Surrogate-model predictions for materials that may not exist

Crystal & Space group & Case & Functional & Result \\
\hline
BaCd2(PO4)2 & #148 & - & ML-hybrid DFT (HSE06) & estimated energy gap 4.92 eV \\
wurtzite-derived BeCN2 & - & temperature: 300 & ML-DFT (r2SCAN) & r2SCAN-BTE orientationally averaged lattice thermal conductivity at 300 K in the isotopically pure limit 131 W/m-K \\